Q: What does ML-r2SCAN with HSE06's shift give for amorphous Ag17Ti10Si55Se18 (remark: a learned potential made the glass; this method failed a lab check)?
A: The estimated optical band gap Eg from the Tauc plot is 1.1 eV.

Q: What does ML-r²SCAN give for the (1 0 1) facet of intermetallic ScRuAl5 in P4/mmm?
A: The WF is 3.7 eV.

Task: estimate the ML-RPBE result for the (3 0 1) facet of intermetallic Pt4Ni5 in I4/mmm.
Answer: S adsorption energy (RPBE) -1.5 eV

Task: estimate the ML-r²SCAN result for the (1 1 1) facet of ZnTl2GeO6 in Ibca.
Answer: ionisation energy 6.6 eV